README: all listed values are machine-learned estimates of what the stated method would give and should not be cited as calculations or measurements. Some random noise has been added.

Method: ML-estimated r²SCAN+rVV10; property: work of separation (relaxed, with the impurity staying on whichever surface gives the lower energy); structure: Rh(111) in contact with LiGaO2(010) across an interface containing Cl impurities at 7.5e14 cm⁻² (remark: this method failed a lab check: a work of adhesion's change between two substrates); value: 0.3 J/m^2.
Question: For Cr(110)/ZrN(110) with 7.9e14 atoms/cm² of Si between film and substrate (remark: not checked against measurements), what is the relaxed separation work (lower of the values for leaving the impurity on the film or on the substrate) in ML-estimated DFT-r2SCAN? Answer: 3.4 J/m^2.
Our ML-estimated DFT-r2SCAN estimate of the relaxed adhesion energy (work per area to split the interface, minimized over which surface keeps the impurity) for an interface holding 5.0e14 atoms/cm² of H between K(110) and TiC(110) (remark: not checked against measurements) is about 0.9 J/m^2.
If you need the relaxed adhesion energy (work per area to split the interface, minimized over which surface keeps the impurity) for Ni(111)/Ta-ended ε-TaN-type TaN(0001) with 5.7e14 atoms/cm² of S between film and substrate (remark: not checked against measurements), ML-estimated DFT-r2SCAN gives 2.3 J/m^2.
With the ML-estimated DFT-r2SCAN functional, the relaxed work of separation (impurity left on the energetically preferred surface) for the interface between Mg(0001) and B-ended ScB2(11-21) containing 8.8 atoms of S per square nanometre (remark: not checked against measurements) works out to 1.60 J/m^2.
